# Neural-network predictions

## SiMgON glass (29.7 at.% Si, 7 at.% Mg, 57 at.% O and 6.3 at.% N)
an ML model of a learned potential results
density: 2.42 g/cm³

## Ge–Sb–Te–Se glass (24 at.% Ge, 7 at.% Sb, 42 at.% Te and 27 at.% Se)
an ML model of a learned potential results
density: 4.98 g/cm³

## SiYScON glass (18.3 at.% Si, 11.7 at.% Y, 8.9 at.% Sc, 48.3 at.% O and 12.8 at.% N)
an ML model of a learned potential results
density: 3.75 g/cm³

## amorphous Sc46Al27Si27 oxide
an ML model of a learned potential results
density: 3.14 g/cm³

## amorphous Sb64La31Y5 oxide
an ML model of a learned potential results
density: 5.07 g/cm³

## amorphous Si86Mg14 oxide
an ML model of a learned potential results
density: 2.26 g/cm³

## Ga–As–S glass (23 at.% Ga, 53 at.% As and 24 at.% S)
an ML model of a learned potential results
density: 4.21 g/cm³

## amorphous La50As36Ta14 oxide
an ML model of a learned potential results
density: 5.64 g/cm³

## amorphous Si66La25Ti9 oxide
an ML model of a learned potential results
density: 3.39 g/cm³

## GaLaON glass (29.3 at.% Ga, 11.4 at.% La, 55.7 at.% O and 3.6 at.% N)
an ML model of a learned potential results
density: 4.93 g/cm³

## Ge–Si–Te glass (28 at.% Ge, 12 at.% Si and 60 at.% Te)
an ML model of a learned potential results
density: 4.93 g/cm³

## magnesium aluminum tantalum oxide glass (Al/(Mg+Al+Ta) = 0.19, Ta/(Mg+Al+Ta) = 0.08)
an ML model of a learned potential results
density: 3.69 g/cm³

## SiAlON glass (34 at.% Si, 3.8 at.% Al, 39.2 at.% O and 23 at.% N)
an ML model of a learned potential results
density: 2.63 g/cm³

## Ga–As–S glass (39 at.% Ga, 12 at.% As and 49 at.% S)
an ML model of a learned potential results
density: 3.57 g/cm³

## silicon strontium yttrium oxide glass (Sr/(Si+Sr+Y) = 0.33, Y/(Si+Sr+Y) = 0.08)
an ML model of a learned potential results
density: 3.33 g/cm³

## amorphous As32Ge4Te64
an ML model of a learned potential results
density: 5.43 g/cm³

## SiLaTiON glass (26.6 at.% Si, 7.4 at.% La, 3 at.% Ti, 48.5 at.% O and 14.5 at.% N)
an ML model of a learned potential results
density: 3.47 g/cm³

## Al–Ge–As–S glass (10 at.% Al, 17 at.% Ge, 30 at.% As and 43 at.% S)
an ML model of a learned potential results
density: 3.37 g/cm³

## amorphous Si11Sb16Te66Se7
an ML model of a learned potential results
density: 5.30 g/cm³

## Ga–Ge–S glass (21 at.% Ga, 6 at.% Ge and 73 at.% S)
an ML model of a learned potential results
density: 2.65 g/cm³

## SiMgON glass (28.5 at.% Si, 10.6 at.% Mg, 47.5 at.% O and 13.4 at.% N)
an ML model of a learned potential results
density: 2.60 g/cm³

## Si–As–Te–Se glass (14 at.% Si, 17 at.% As, 24 at.% Te and 45 at.% Se)
an ML model of a learned potential results
density: 4.16 g/cm³

## Ge–Si–S glass (22 at.% Ge, 11 at.% Si and 67 at.% S)
an ML model of a learned potential results
density: 2.10 g/cm³

## Ga–Ge–As–Se glass (11 at.% Ga, 52 at.% Ge, 28 at.% As and 9 at.% Se)
an ML model of a learned potential results
density: 4.87 g/cm³